At the ML-r²SCAN+rVV10 level, Fm-3m PbS(100) on P4/nmm Bi2OS2(001) (remark: this method failed a lab check) shows an ideal work of separation of 0.57 J/m².

At the ML-DFT (r2SCAN) level, ordered FeW₀.₂₅Mo₀.₇₅ (No. 47) shows a bulk modulus B of 218 GPa.

At the ML-r²SCAN, quasi-harmonic to first order level, Mg₆Ni₁₆Al₇ (No. 225) shows a direction-averaged linear expansion coefficient α_L(300 K) computed with the r2SCAN functional of 11.7 10⁻⁶/K.

At the ML-r²SCAN+rVV10 level, monolayer SnS on HfSiS shows a rigid work of separation of 0.35 J/m².

According to ML-HSE06 + SOC, the interface of InGaAs (In fraction 0.3125) with In₀.₆₈₇₅Ga₀.₃₁₂₅As₀.₆₈₇₅P₀.₃₁₂₅, coherently strained to (001)-oriented GaAs (remark: this method failed a lab check) has a VBO (first layer relative to the second layer) of 0.05 eV.

At the ML-r²SCAN+rVV10 with HSE06 band edges level, a Zn(0001)/La-terminated La₂SiO₅(010) stack shows an electron Schottky barrier of 2.29 eV.

According to ML-HSE06 + SOC, the interface of InGaP (In fraction 0.25) with InGaP (In fraction 0.3125), coherently strained to (110)-oriented Ge (remark: this method failed a lab check) has a VBO (first layer relative to the second layer) of 0.01 eV.

At the ML-r²SCAN+rVV10 level, a (001)-oriented surface of BaB₄ (No. 139) shows a work function Φ of 2.09 eV.

At the ML-r²SCAN+rVV10 level, Cs2CrO4 (Pnma) shows a predicted energy band gap of 3.48 eV.

At the ML-HSEsol level, MgSnAs₂ (No. 122) shows an ion-clamped dielectric constant of 9.2.

According to ML-r²SCAN with HSE06 band edges, Ga on V's site in CaBi6V4O20 (P-1) (remark: further charges may be stable) has a (0/-) CTL above the VBM of 0.78 eV.

According to ML-DFT (r2SCAN), Sr₃Au₄Co₄ (No. 71) has a predicted energy band gap of 0.00 eV.

According to ML-r²SCAN+rVV10, BiAgMgBr6 (P-31c) has a formation energy from the elements of -1.00 eV/atom.

At the ML-DFT (r2SCAN) level, Pd₅In₃ on a SiGe(110) substrate shows an interfacial energy of 0.43 J/m².

According to ML-r²SCAN with HSE06 band edges, Pd on a Si(001) substrate (remark: this method failed a lab check) has an electron Schottky barrier of 0.58 eV.

At the ML-r²SCAN+rVV10 level, amorphous Al₀.₆Mg₀.₂₂P₀.₁₈O₁.₅₇ (remark: a learned potential made the glass) shows a dens. of 2.94 g/cm³.

According to an ML model of a dielectric-dependent hybrid + SOC, the interface of BaHf₀.₇₅Ge₀.₂₅O₃ with YLuO₃, coherently strained to (001)-oriented PbZr₀.₂₅Hf₀.₇₅O₃ (remark: this method failed a lab check) has a CBO (second layer relative to the first layer) of 1.12 eV.

At the ML-DFT (r2SCAN) level, BaCaY4S8 (P21) shows a predicted energy band gap of 2.02 eV.

According to ML-RPBE, a (0001)-oriented surface of Ta₄W₃ (No. 191) has a DFT-RPBE adsorption energy E_ads of N of -2.16 eV.

According to ML-DFT (r2SCAN), a (001)-oriented surface of La₃ZrN₄ (No. 13) has a work function Φ of 2.00 eV.

At the ML-DFT (r2SCAN) level, CuMg₂TeO₆ (No. 201) shows a predicted energy band gap of 1.46 eV.

According to ML-DFT (r2SCAN), Ti₇Co₂Ni₃Pt₄CN₂ (No. 8) has a formation energy from the elements of -0.90 eV/atom.

At the ML-DFT (r2SCAN) level, Hf2VAsO9 (R-3) shows a static dielectric constant κ of 14.3.

At the ML-DFT (r2SCAN) level, double perovskite Ba₂TmRuO₆ shows a formation energy from the elements of -2.79 eV/atom.

At the ML-r²SCAN+rVV10 with HSE06 band edges level, a Pt₃Te₄(0001)/PbTe(110) stack, fit 2 (remark: this method failed a lab check) shows an electron Schottky barrier of 0.03 eV.

According to ML-r²SCAN+rVV10 with HSE06 band edges, a ZrN(100)/CaF₂(111) stack (remark: this method failed a lab check) has an electron Schottky barrier of 1.49 eV.

At the ML-r²SCAN with HSE06 band edges level, a Se vacancy in Tm₂CuBTe₄Se (No. 194) (remark: further charges may be stable; 4f levels left out) shows a (0/-) CTL above the VBM of 1.15 eV.

According to ML-r²SCAN+rVV10 with HSE06 band edges, monolayer SnSe on Zr(10-10) (remark: this method failed a lab check) has an electron Schottky barrier of 0.65 eV.

At the ML-DFT (r2SCAN) level, BaLaGaPd (No. 225) shows a formation energy from the elements of -0.52 eV/atom.

At the ML-r²SCAN with HSE06 band edges level, Cu₂Sb on a GaN(0001) substrate (remark: this method failed a lab check) shows an electron Schottky barrier of 0.82 eV.

According to ML-DFT (r2SCAN), amorphous Te82Bi12Ga6 oxide (remark: a learned potential made the glass) has a zero-frequency dielectric constant of 22.4.

At the ML-hybrid DFT (HSE06) level, GaSiAsSe (P-3m1) shows a formation energy from the elements of -0.38 eV/atom.